# ML estimates (not first-principles results)

## AtH8C17BrO3 (P-4m2)
ML-hybrid DFT (HSE06) results
estimated band gap: 2.51 eV

## neodymium pyrogermanate(101) surface (P43212)
ML-r²SCAN+rVV10 results
remark: 4f levels left out
ionization energy: 6.23 eV

## Cs2RbFeCl6 (Fm-3m), at 300 K
ML-r²SCAN+U+rVV10 results
isotopically pure lattice thermal conductivity: 0.54 W/(m K)

## sodium tetrathiotantalate (Pnma)
ML-r²SCAN and r²SCAN+rVV10 results
electronic permittivity: 3.86

## La3Cu4Zn2 (C2/m), (10-1) surface
ML-DFT (r2SCAN) results
work function: 3.09 eV

## CoNi9Sb2 (P4/mmm)
ML-DFT (r2SCAN) results
bulk modulus: 194 GPa

## barium zinc niobate(01-12) surface (P-3m1), from the bulk band edges
ML-hybrid DFT (HSE06) results
ionization energy: 6.52 eV

## CuInHfSe2S (Cmcm), Hf vacancy (VHf), in the growth that favours it most
ML-r²SCAN with HSE06 band edges results
remark: further charges may be stable
formation energy with Fermi level in mid gap: 1.27 eV